Surrogate-model predictions

Within ML-estimated r2SCAN+rVV10, VH2(111) deposited on CdZnTe2(100) [zincblende (110)] (remark: this method failed a lab check: work of separation) is found to have a work of separation of 0.58 J/m².
Within ML-estimated r2SCAN+rVV10, CuS(0001) deposited on TlAgTe(001) (remark: this method failed a lab check: work of separation) is found to have a work of separation of 0.82 J/m².
Within ML-estimated r2SCAN+rVV10, NbSe2(0001) deposited on AgAlO2(10-10) (remark: this method failed a lab check: work of separation) is found to have a work of separation of 0.41 J/m².
CaAg(001) deposited on ScGe(010) was studied in ML-estimated r2SCAN+rVV10, where its work of separation equals 1.27 J/m².
Within ML-estimated r2SCAN+rVV10, P4/mmm MnGa(001) on P63mc GaN(10-10) (remark: this method failed a lab check: work of separation) is found to have a work of separation of 2.55 J/m².
Within ML-estimated r2SCAN+rVV10, P63/mmc AuSn(0001) on I41/a CaMoO4(001) (remark: this method failed a lab check: work of separation) is found to have a work of separation of 0.43 J/m².
Co2Si(101) deposited on IrGe(101) was studied in ML-estimated r2SCAN+rVV10, where its work of separation equals 4.75 J/m².
Within ML-estimated r2SCAN+rVV10, Mo2GaC(0001) deposited on TiSe2(0001) is found to have a work of separation of 2.39 J/m².
Within ML-estimated r2SCAN+rVV10, R-3m Th3N4(01-15) on Fm-3m PbS(111) is found to have a work of separation of 0.42 J/m².
Be(0001) on CaTiO3(100) (orthorhombic perovskite structure) was studied in ML-estimated r2SCAN+rVV10 (remark: this method failed a lab check: a work of adhesion's change between two substrates), where its work of separation equals 1.06 J/m².
Pmmn RuB2(100) on Cmce CoGe2(111) was studied in ML-estimated r2SCAN+rVV10, where its work of separation equals 2.7 J/m².
Pnma TiB(210) on Im-3m Nb(110) was studied in ML-estimated r2SCAN+rVV10, where its work of separation equals 4.42 J/m².
Ce(001) on ZrO2(100) (polar orthorhombic hafnia structure) was studied in ML-estimated r2SCAN+rVV10 (remark: this method failed a lab check: a work of adhesion's change between two substrates), where its work of separation equals 2.16 J/m².
Within ML-estimated r2SCAN+rVV10, LaS(100) deposited on MgPd(110) is found to have a work of separation of 1.33 J/m².
Within ML-estimated r2SCAN+rVV10, Pnma Pt2Ge3(100) on C2/c ZnSiO3(110) (remark: this method failed a lab check: work of separation) is found to have a work of separation of 1.22 J/m².
Ta(111) deposited on InP(111)B was studied in ML-estimated r2SCAN+rVV10 (remark: this method failed a lab check: work of separation), where its work of separation equals 3.83 J/m².
P63/mmc WB2(10-12) on Pnnm OsP2(001) was studied in ML-estimated r2SCAN+rVV10 (remark: this method failed a lab check: work of separation), where its work of separation equals 3.22 J/m².
Within ML-estimated r2SCAN+rVV10, P-3m1 PtSe2(0001) on P63/mmc Be(10-10) is found to have a work of separation of 0.83 J/m².
B13C2(01-12) deposited on Cu2ZnSnS4(001) was studied in ML-estimated r2SCAN+rVV10 (remark: this method failed a lab check: work of separation), where its work of separation equals 2.79 J/m².
Within ML-estimated r2SCAN+rVV10, CdTe(111)A deposited on InS(010) is found to have a work of separation of 0.69 J/m².
Within ML-estimated r2SCAN+rVV10, Nb6C5(11-1) deposited on Mo2GaC(0001) is found to have a work of separation of 4.29 J/m².
RuO2(100) deposited on CaAg(001) was studied in ML-estimated r2SCAN+rVV10, where its work of separation equals 2.8 J/m².
InTe(100) deposited on TiC(100) was studied in ML-estimated r2SCAN+rVV10, where its work of separation equals 0.72 J/m².
TmTl(110) deposited on ferroelectric orthorhombic ZrO2(210) was studied in ML-estimated r2SCAN+rVV10 (remark: this method failed a lab check: work of separation), where its work of separation equals 1.89 J/m².